Properties predicted by machine learning for materials that may not exist (not calculations):

Calculations on the (100) tetragonal Lu<sub>2</sub>SnTe surface (space group I4<sub>1</sub>/amd) with ML-r2SCAN+rVV10 yield a work function of 3.96 eV. Calculations on the (001) monoclinic Cd<sub>2</sub>I<sub>6</sub>Zn surface (space group Cm) with ML-r²SCAN yield an IP of 6.53 eV. Calculations on tetragonal AlGa<sub>2</sub>Rh (space group P422) with ML-PBEsol yield a room-temperature resistivity of 58 uOhm cm. With ML-HSE06 with spin–orbit coupling, we obtain for the Zn<sub>0.8125</sub>Mg<sub>0.1875</sub>S<sub>0.3125</sub>Se<sub>0.6875</sub>–Si<sub>1−x</sub>Ge<sub>x</sub> (x = 0.15625) heterointerface, pseudomorphic on GaAs<sub>0.625</sub>P<sub>0.375</sub>(001) (remark: this method failed a lab check) a valence band lineup (Zn<sub>0.8125</sub>Mg<sub>0.1875</sub>S<sub>0.3125</sub>Se<sub>0.6875</sub> measured from Si<sub>0.84375</sub>Ge<sub>0.15625</sub>) of -1.15 eV. With ML-HSE06 with spin–orbit coupling, we obtain for the GaAs–Al<sub>0.625</sub>Ga<sub>0.375</sub>As<sub>0.125</sub>Sb<sub>0.875</sub> heterointerface, pseudomorphic on In<sub>0.8125</sub>Al<sub>0.1875</sub>As(001) (remark: this method failed a lab check) a conduction band lineup (Al<sub>0.625</sub>Ga<sub>0.375</sub>As<sub>0.125</sub>Sb<sub>0.875</sub> measured from GaAs) of 1.02 eV. With an ML model of a learned potential, we obtain for a-Sr<sub>0.59</sub>Si<sub>0.41</sub>O<sub>0.8</sub>N<sub>0.41</sub> a volumetric mass density of 3.93 g/cm^3. Calculations on rhombohedral B<sub>24</sub>Ca<sub>3</sub>LaNi<sub>48</sub> (space group R-3m) with ML-r²SCAN yield a Drude plasma energy ħΩ_p of 2.28 eV. Calculations on a-MgO–Al<sub>2</sub>O<sub>3</sub>–Ta<sub>2</sub>O<sub>5</sub> (85.1 mol% MgO, 12.1 mol% Al<sub>2</sub>O<sub>3</sub>, 2.9 mol% Ta<sub>2</sub>O<sub>5</sub>) with an ML model of a learned potential yield a volumetric mass density of 3.42 g/cm^3.